Predictions of a model fitted to DFT for known or invented materials (not simulated directly).

ML-DFT-r2SCAN predicts that CdSeO$_4$·H$_2$O (space group P2$_1$/c, monoclinic) (at a temperature of 300 K) has a phonon thermal conductivity of the isotopically pure crystal of 1.55 W/(m·K).